K₃Bi₂InS₆ (potassium bismuth indium sulfide) (space group R-3m, no. 166)
functional: ML-r²SCAN+rVV10
formation enthalpy: -1.00 eV/atom

RbTl3I4 (space group Cmmm)
functional: ML-r²SCAN+rVV10
formation enthalpy: -0.95 eV/atom

Ir₄GeAl₅ (space group C2/m, no. 12)
functional: ML-DFT (r2SCAN)
formation enthalpy: -0.80 eV/atom

Sc-Mo-Rh-W compound Sc₆Mo₅Rh₃W₂ (space group Pmna, no. 53)
functional: ML-DFT (r2SCAN)
formation enthalpy: -0.33 eV/atom